Approximate values from a learned model for real and hypothetical materials

tetragonal CaCr7GeP4 (P4/mmm) / ML-DFT (r2SCAN) / electron-phonon resistivity at 300 K: 63 μΩ-cm
rhombohedral EuZn2P2 (R-3) / ML-PBEsol with spin–orbit coupling / electron-phonon resistivity at 300 K: 52 μΩ-cm
orthorhombic Nd2Co5B2 (Cmcm) / ML-DFT (r2SCAN) / electron-phonon resistivity at 300 K: 76 μΩ-cm
CaNiN (P42/mmc) / ML-DFT (r2SCAN) / electron-phonon resistivity at 300 K: 5.2 μΩ-cm
monoclinic Ce4Ni9Al27 (C2/c) / ML-DFT (r2SCAN) / electron-phonon resistivity at 300 K: 47 μΩ-cm
hexagonal Hf6CoGe2 (P-62m) / ML-DFT (r2SCAN) / electron-phonon resistivity at 300 K: 62 μΩ-cm
triclinic In2Te3As4Pd6S (P1) / ML-DFT (r2SCAN) / electron-phonon resistivity at 300 K: 64 μΩ-cm
ZrTi2N (Cmmm) / ML-PBEsol with spin–orbit coupling / electron-phonon resistivity at 300 K: 21.1 μΩ-cm
hexagonal Sc2SnC (P6_3/mmc) / ML-DFT (r2SCAN) / electron-phonon resistivity at 300 K: 16.8 μΩ-cm
Ca6Fe5CoGe16 (Pmmn) / ML-DFT (r2SCAN) / electron-phonon resistivity at 300 K: 99 μΩ-cm
cubic Pt2TiSc (Fm-3m) / ML-DFT-PBEsol / electron-phonon resistivity at 300 K: 52 μΩ-cm
tetragonal ThRhSi3 (I4mm) / ML-DFT (r2SCAN) / electron-phonon resistivity at 300 K: 30.7 μΩ-cm
monoclinic BaCa3Os2 (C2/m) / ML-DFT-PBEsol / electron-phonon resistivity at 300 K: 64 μΩ-cm
orthorhombic Ca3LuSc4In8 (Cmcm) / ML-DFT (r2SCAN) / electron-phonon resistivity at 300 K: 33.1 μΩ-cm
Heusler Pd2HfIn / ML-PBEsol with spin–orbit coupling / electron-phonon resistivity at 300 K: 53 μΩ-cm
rhombohedral Ba3Pt7B2 (R-3m) / ML-DFT-PBEsol / electron-phonon resistivity at 300 K: 24.9 μΩ-cm